Approximate values from a learned model for possibly hypothetical materials (not first-principles results)

Calculations on IrKO8OsRb3 (P-3m1, No. 164) with ML-r2SCAN meta-GGA yield a mean longitudinal polar phonon of 34 meV.